Calculated results with some random noise added

At the approximate HSE level, Ga on Si's site next to N on O's site in alpha-quartz SiO2 (space group P3221) shows an association energy for Fermi level in the middle of the gap (energy released on pairing) of 0.29 eV.

At the approximate r²SCAN level, Ni diffusing interstitially in wurtzite ZnO (q = +2, unpaired electrons: 2) shows a migration barrier within the (0 0 1) plane of 0.69 eV.

According to approximate r²SCAN, migration of the S_O–V_O pair in monoclinic HfO2 (q = +2) has a migration barrier within the (1 0 0) plane of 2.14 eV.

According to approximate HSE, a vacancy–Hf defect pair (V_Al–Hf_Al) in rhombohedral AlLaO3 (space group R-3c, No. 167) has an association energy for neutral defects (energy released on pairing) of 4.01 eV.

At the approximate HSE level, a Zn–Ti defect pair (Zn_Ga–Ti_Ga) in monoclinic Ga2O3 shows an association energy for (Ti_Ga-Zn_Ga)⁻ formed from Ti_Ga⁰ + Zn_Ga⁻ (energy released on pairing) of 0.23 eV.

According to approximate HSE, a Cu–Be defect pair (Cu_Ga–Be_Ga) in zinc-blende GaAs has an association energy for Fermi level in the middle of the gap (energy released on pairing) of -0.15 eV.

At the approximate HSE level, a vacancy–Mg defect pair (V_N–Mg_B) in BN (space group F-43m, No. 216) (remark: v_N can rearrange into a lower defect) shows an association energy for Fermi level at the valence band maximum (energy released on pairing) of 3.76 eV.

According to approximate HSE, a Mn–B defect pair (Mn_Ga–B_Ga) in wurtzite GaN has an association energy for Fermi level in the middle of the gap (energy released on pairing) of 0.45 eV.

According to approximate HSE, a Ti–C defect pair (Ti_Si–C_N) in β-Si3N4 has an E(0/−) - E_VBM of 1.28 eV.

According to approximate HSE, a C–C defect pair (C_Si–C_Si) in 4H-SiC has an association energy for (C_Si-C_Si)⁰ formed from C_Si⁰ + C_Si⁰ (energy released on pairing) of 0.32 eV.

At the approximate HSE level, a C–Be defect pair (C_i–Be_C) in cubic diamond (C) (remark: Be_C–C_i(0) has rearranged away from the named sites) shows an association energy for neutral defects (energy released on pairing) of 6.15 eV.

According to approximate HSE, Al on In's site next to Al on In's site in bixbyite In2O3 (space group Ia-3) has an E(+/0) - E_VBM of 1 eV.